Estimates, from a fitted model

For each compound: ML-estimated Debye temperature [K]; ML-estimated bulk modulus B [GPa]; ML-estimated thermal conductivity [W/(m K)]; ML-estimated formation enthalpy [eV/atom]
CoFe₀.₇₇Ru₀.₂₃P: 450 187 4.58 -0.54
MnGa₄FeCoPd: 329 136 13.4 -0.33
YAuSb₂: 203 79 20.0 -0.74
CsAsCO: 138 14.3 1.34 -0.77
LaSnPO: 244 63 3.05 -1.90
TbZnSn: 287 67 9.7 -0.64
CdInPb: 110 41.7 31.9 -0.02
EuCo2N2: 353 99 12.5 -0.61